formula  symmetry  case  functional  remark  result
SrHgSiSe4  Ama2  neutral Se vacancy, in the selenium-rich limit  ML-r2SCAN  -  formation energy 1.69 eV
Mg2CoTeS2  Cmc21  Mg vacancy migration, ion charge: 2, path: the easiest  ML-r2SCAN+rVV10 on a learned potential's paths  -  migration barrier 0.65 eV
As4Te3S3  P31m  (10-10) surface  ML-r2SCAN+rVV10  -  ionization potential 5.28 eV
amorphous Al22Ga3Se75  -  -  ML-HSE06  a learned potential made the glass  estimated gap without tail states 2.15 eV
CdSbS2Br  Pnma  -  ML-r2SCAN+rVV10  -  estimated band gap 1.95 eV
a-SiO2/strontium oxide/a-HfO2 heterostructure with an interlayer cation sheet density of 3.6×10¹⁴ cm⁻²  -  -  ML-r2SCAN  a learned potential made the glass; this method failed a lab check; the HfO2 is largely crystalline  threshold shift -1.148 V
Ti2TaNi5  Ibam  (100) surface  ML-r2SCAN  -  work function 4.45 eV
orthorhombic GeSe (001)/trigonal CaMg2N2 (10-11) junction, lattice match 3  -  -  ML-r2SCAN+rVV10 with HSE06 band edges  -  valence offset (film less substrate) 0.33 eV
gold (Au)  -  dilute-limit Al incorporation  ML-r2SCAN  -  heat of solution from its element -0.82 eV
NbB5O10  P21/c  B on the Nb site  ML-DD-RSH-CAM  further charges may be stable  transition level above valence band (0/-1) 3.94 eV
Hg0.125Zn0.875Se/Hg0.125Mg0.875S on GaAs(001)  -  -  ML-HSE06 + SOC  this method failed a lab check  hole barrier from the first layer into the second 1.33 eV
Ho2OsIn8  P4/mmm  -  ML-r2SCAN  -  plasma frequency 4.18 eV
Zr2Si in contact with AlGaAs2 (001)  -  -  ML-r2SCAN  -  interface energy 0.25 J/m²
BiCu3Se4  I-42m  neutral Se vacancy, in the selenium-rich limit  ML-r2SCAN  -  formation energy 0.83 eV
Hf2TiSn6  P-3m1  (01-11) surface  ML-r2SCAN  -  work function 4.25 eV
a-Se-Sb-Ga (26 at.% Sb and 11 at.% Ga, balance Se)  -  -  ML-r2SCAN+D3  a learned potential made the glass  formation energy -0.28 eV/atom
LaTa3O9  Pnma  La–Ta exchange defect, charge: 0  ML-r2SCAN  -  energy to exchange two nearby atoms 5.00 eV
barium hexathiohypodiphosphate (Ba2P2S6)  P21/c  F substitutional on S, at the defect's most favorable μ limit  ML-r2SCAN+rVV10 with HSE06 band edges  further charges may be stable  formation energy with Fermi level in mid gap 1.35 eV
C17H12Cl2Br2O2Pb  P-1  -  ML-r2SCAN+rVV10  -  electron effective mass 4.1 m_e
InP/In0.3125Ga0.6875As0.6875Sb0.3125 heterojunction, coherently strained to (110)-oriented InAs  -  -  ML-HSE06 + SOC  this method failed a lab check  hole barrier from the first layer into the second -0.65 eV
LiBaBiS3  Pnma  -  ML-r2SCAN  -  hole mass 1.22 m_e
amorphous SiO2/HfO2 with an oxide layer of 75% La and 25% Ta  -  -  ML-r2SCAN  a learned potential made the glass; this method failed a lab check; the HfO2 is largely crystalline  threshold shift -0.501 V
LuB  R-3m  (10-14) surface  an ML model of the study of adsorption in HSE06 (starting from r2SCAN's structures)  -  adsorption energy of O by HSE06 -3.33 eV
Ni4ZnPd3  Im-3m  -  ML-r2SCAN  -  formation energy -0.04 eV/atom
Be15Y2Ge15N32  P1  -  ML-PBEsol  -  formation energy -0.72 eV/atom
CoZn13 on Si(110), with segregated Se  -  -  ML-r2SCAN  -  interface energy 0.67 J/m²
Cr4AlB4  Pmmn  (001) surface  ML-RPBE  -  adsorption energy of S by RPBE -2.22 eV
LaTiGa2  I4/mmm  -  ML-r2SCAN  -  shear modulus 38.1 GPa
YScO2(O2)  Cm  F on O's site  ML-HSE06  further charges may be stable  transition level above valence band (0/-1) 1.97 eV
Si0.90625Ge0.0625Sn0.03125/Al0.25Ga0.75As0.625P0.375 heterojunction, coherently strained to (001)-oriented Si0.875Ge0.125  -  -  ML-HSE06 + SOC  this method failed a lab check  hole barrier from the first layer into the second 0.02 eV
As2Te2Se  P-1  -  ML-r2SCAN and r2SCAN+rVV10  -  electronic permittivity 12.8
a-Sb-Te-Se-Ge (30 at.% Te, 21 at.% Se and 10 at.% Ge, balance Sb)  -  -  ML-r2SCAN with HSE06's shift  a learned potential made the glass; this method failed a lab check  estimated Tauc gap 0.66 eV